Surrogate-model predictions

* HfO2 [Pca21], vacancy of O next to interstitial vanadium (V, which isn't a vacancy): ML-estimated HSE06 hybrid DFT (remark: shallow levels aren't counted) (4+/5+) charge transition level above the VBM 2.26 eV